Within ML-r2SCAN, La2Zn6Ga3 (P-62m) is found to have a highest plasma frequency of 4.07 eV.